Surrogate-model predictions

We ran ML-estimated r2SCAN+rVV10 on orthorhombic Y₃Ge₅ (010) deposited on cubic BAs (111)A (remark: this method failed a lab check: work of separation) and found that its interfacial work of separation is 1.67 J m-2.
We ran ML-estimated r2SCAN+rVV10 on Pm-3m LaMg(100) on Fd-3m SrPd2(110) and found that its interfacial work of separation is 2.76 J m-2.
When orthorhombic ZrSi (010) deposited on L10 NbIr (110) is calculated with ML-estimated r2SCAN+rVV10, the interfacial work of separation is 4.07 J m-2.
When hexagonal Zr (0001) deposited on cubic KTaO₃ (110) is calculated with ML-estimated r2SCAN+rVV10 (remark: this method failed a lab check: work of separation), the interfacial work of separation is 2.4 J m-2.
We ran ML-estimated r2SCAN+rVV10 on hexagonal WC (101̄1) deposited on orthorhombic LaOS (110) (remark: this method failed a lab check: work of separation) and found that its interfacial work of separation is 2.43 J m-2.
We ran ML-estimated r2SCAN+rVV10 on the MoC (101̄1) (tungsten carbide type)/Pd (001) interface (remark: this method has passed no lab check, and failed one on pairs that react) and found that its interfacial work of separation is 4.33 J m-2.
When tetragonal TiSb₂ (112) deposited on cubic ZnS (110) is calculated with ML-estimated r2SCAN+rVV10 (remark: this method failed a lab check: work of separation), the interfacial work of separation is 0.97 J m-2.
When perovskite CaSnO₃ (010) deposited on cubic SrTiO₃ (100) is calculated with ML-estimated r2SCAN+rVV10, the interfacial work of separation is 3 J m-2.
When Pn-3m Ag2O(110) on C2/m MgV2O6(001) is calculated with ML-estimated r2SCAN+rVV10, the interfacial work of separation is 0.87 J m-2.
We ran ML-estimated r2SCAN+rVV10 on hexagonal ScB₂ (0001) deposited on rhombohedral RbLaO₂ (0001) (remark: this method failed a lab check: work of separation) and found that its interfacial work of separation is 0.8 J m-2.
When orthorhombic TiSi (210) deposited on tetragonal KAlF₄ (001) is calculated with ML-estimated r2SCAN+rVV10 (remark: this method failed a lab check: work of separation), the interfacial work of separation is 0.23 J m-2.
We ran ML-estimated r2SCAN+rVV10 on P63/mmc Nd(0001) on Fm-3m CeO2(111) (remark: this method failed a lab check: work of separation) and found that its interfacial work of separation is 2.58 J m-2.